{"formula": "Br8Ga2Ge", "sg": "P3_2, trigonal", "xc": "ML-r2SCAN+rVV10", "zero-point energy [meV/atom]": 21.9}
{"formula": "La3ErO6", "sg": "Ia-3", "xc": "ML-r²SCAN", "zero-point energy [meV/atom]": 49.4}
{"formula": "NaO4RbS", "sg": "P2_1/c, monoclinic", "xc": "ML-r²SCAN", "zero-point energy [meV/atom]": 77}
{"formula": "RuTiV2", "sg": "Immm, orthorhombic", "xc": "ML-r2SCAN+rVV10", "zero-point energy [meV/atom]": 42.7}
{"formula": "Li9Mn2NaO7", "sg": "Pmmm, orthorhombic", "xc": "ML-r2SCAN+U", "zero-point energy [meV/atom]": 72.3}
{"formula": "GeSe4SrZn", "sg": "Ama2, orthorhombic", "xc": "ML-r2SCAN+rVV10", "zero-point energy [meV/atom]": 26.8}
{"formula": "HfSe3V", "sg": "R-3, rhombohedral", "xc": "ML-r2SCAN+rVV10", "zero-point energy [meV/atom]": 28.9}
{"formula": "AgLaOSe", "sg": "P4bm, tetragonal", "xc": "ML-r²SCAN", "zero-point energy [meV/atom]": 32.1}
{"formula": "P2S8Zn3", "sg": "P-3m1, trigonal", "xc": "ML-r²SCAN", "zero-point energy [meV/atom]": 46.7}
{"formula": "Rb3Na2GaMo4O16", "sg": "I-42d", "xc": "ML-r²SCAN", "zero-point energy [meV/atom]": 63.0}
{"formula": "GeSi4Sn3", "sg": "F-43m, cubic", "xc": "ML-r²SCAN", "zero-point energy [meV/atom]": 42.2}
{"formula": "Ba3IrO6Y", "sg": "R-3c, rhombohedral", "xc": "ML-r²SCAN", "zero-point energy [meV/atom]": 49.4}
{"formula": "B7ClMn3O13", "sg": "R3c, rhombohedral", "xc": "ML-r2SCAN+U", "zero-point energy [meV/atom]": 114}
{"formula": "MgO6TcW", "sg": "P312, trigonal", "xc": "ML-r2SCAN+U", "zero-point energy [meV/atom]": 74.1}
{"formula": "F8SnZn2", "sg": "C2/m, monoclinic", "xc": "ML-r²SCAN", "zero-point energy [meV/atom]": 51.1}
{"formula": "O3Pb4", "sg": "P-43m, cubic", "xc": "ML-r2SCAN+rVV10", "zero-point energy [meV/atom]": 33.9}
{"formula": "Ho3S24Ti8V4", "sg": "P6_3/mmc, hexagonal", "xc": "ML-r²SCAN", "zero-point energy [meV/atom]": 44.2}
{"formula": "Ba2ScInS5", "sg": "Cmc21", "xc": "ML-r2SCAN+rVV10", "zero-point energy [meV/atom]": 33.2}
{"formula": "Ni2S3Te", "sg": "P-4m2, tetragonal", "xc": "ML-r²SCAN", "zero-point energy [meV/atom]": 39.4}
{"formula": "Co4Ge2Y3", "sg": "P-62m, hexagonal", "xc": "ML-r²SCAN", "zero-point energy [meV/atom]": 28.6}
{"formula": "BaNaCrSe3", "sg": "P21/m", "xc": "ML-r²SCAN", "zero-point energy [meV/atom]": 25.8}
{"formula": "NbO6WY2", "sg": "P2_1/c, monoclinic", "xc": "ML-r2SCAN+U", "zero-point energy [meV/atom]": 60.5}
{"formula": "Cu2Nb", "sg": "P6_3/mmc, hexagonal", "xc": "ML-r²SCAN", "zero-point energy [meV/atom]": 32.8}
{"formula": "Sr2YNbO6", "sg": "P21/c", "xc": "ML-r²SCAN", "zero-point energy [meV/atom]": 55.8}
{"formula": "BO6ScTe", "sg": "P-31c, trigonal", "xc": "ML-r²SCAN", "zero-point energy [meV/atom]": 92}
{"formula": "Mg4Cr6SiBi2O27", "sg": "R-3", "xc": "ML-r2SCAN+U", "zero-point energy [meV/atom]": 77}
{"formula": "CuNa2S3Se", "sg": "P2_1/c, monoclinic", "xc": "ML-r²SCAN", "zero-point energy [meV/atom]": 32.0}
{"formula": "Ag2Ba", "sg": "C2/c, monoclinic", "xc": "ML-r²SCAN", "zero-point energy [meV/atom]": 14.1}
{"formula": "CuF5Si6", "sg": "Cmcm, orthorhombic", "xc": "ML-r2SCAN+rVV10", "zero-point energy [meV/atom]": 59.9}
{"formula": "Ag3BiO6Zn2", "sg": "C2/m, monoclinic", "xc": "ML-r²SCAN", "zero-point energy [meV/atom]": 51.2}
{"formula": "BiNiS2", "sg": "C2/c, monoclinic", "xc": "ML-r²SCAN", "zero-point energy [meV/atom]": 34.0}
{"formula": "BNi2SbZr2", "sg": "I-42d, tetragonal", "xc": "ML-r²SCAN", "zero-point energy [meV/atom]": 42.9}